Estimated by a model fitted to DFT

- SiC, Y_Si bound to a nearest-neighbour Si vacancy, q = -2, 4H: surrogate r2SCAN activation energy for migration 3.83 eV
- polar orthorhombic HfO2, Ru_int [+4]: ML-estimated r2SCAN migration barrier 3.14 eV
- rock-salt MgO, diffusing Re interstitials in charge state +3: ML-estimated r2SCAN migration enthalpy 1.87 eV
- c-BN, Lu on B's site next to a vacancy of B: ML-predicted HSE06 binding energy for Lu_B(0) + v_B(-3) → Lu_B–v_B(-3) 1.53 eV
- HfZrO4 (Pc), complex of N at an interstitial site and the Sc_Hf substitutional defect at nearest-neighbour separation, an ordered alloy: ML-predicted HSE06 (remark: shallow levels aren't counted) position of the +1/0 level above the VBM 2.23 eV
- cubic diamond (C), Sn occupying one C site paired with interstitial Mn at nearest-neighbour distance: ML-predicted HSE06 (remark: shallow levels aren't counted) ε(+1/0) referenced to the valence band edge 3.89 eV
- monoclinic ZrO2, W in place of one Zr atom paired with Y in place of one Zr atom: ML-predicted HSE06 (remark: shallow levels aren't counted) transition level above valence band (-1/-2) 5.01 eV
- β-Ga2O3, C in place of one Ga atom next to substitutional S on the O sublattice: estimated HSE06 equilibrium binding energy at the host's own trapped hole's level 0.66 eV
- diamond cubic Si, C_i-Ni_i pair: estimated HSE06 (remark: shallow levels aren't counted) location of ε(+1/0) above the valence band edge 0.18 eV
- α-Al2O3, titanium on the aluminum site beside a P_O substitution: ML-estimated HSE06 (remark: shallow levels aren't counted) transition level for -1/-2 relative to the VBM 6.95 eV
- wurtzite AlN (P63mc), C_Al substitutional defect in the first coordination shell of one Ti atom in place of a host Al atom: ML-predicted HSE06 binding energy of the pair in charge state +1 0.48 eV
- SiO2 (P3221), Ga_int with charge -1, α-quartz: ML-estimated HSE06 activation energy for migration 0.72 eV